Estimates, from a fitted model

For each compound: ML-estimated energy of formation [eV/atom]; ML-estimated bulk modulus [GPa]
TiMn₂Al: -0.39 115
Pb2S3O8: -1.37 32.8
Ca₆V₄Ag₂SeO₁₉: -2.59 83
Ge₂Te₁₁: -0.05 28.8
Al₄LuNi₃Y₅Zn₄: -0.54 81
NdTiNbO₆: -3.35 139
V0.98Cr0.02F1.5: -2.76 86
TlH₂BrO: -0.88 17.1
I3N: 0.35 8.4
Sr3O4: -2.72 89
HfMo₈N₇: -0.56 324
Ge3Bi2S6: -0.40 33.9
Lu₃Mn₄: -0.14 78
CrRh₄: -0.07 246
AgGe: 0.09 80
HfF: -2.21 101
GdMo₂: 0.01 131
KCu₂S₂: -0.69 46.4
BiCd2Cu: -0.01 55
BiAs: -0.04 44.3
NaCuS: -0.81 47.5
Zn₂KIO₆: -1.30 59
SiNiO₃ (space group R3̄c, rhombohedral): -2.37 175
Ga3Ge7: -0.01 61
P₄Si₃: -0.23 69
Ni3Bi: -0.02 142
DyHg₆Sb₅: -0.18 51
SiF2: -2.71 10.8
MoO: -1.40 228
NaH₂IO (space group Pm3̄m, cubic): -1.21 16.8
NbAl1.17Cu0.83: -0.40 159
Si₂SnO₆: -2.72 97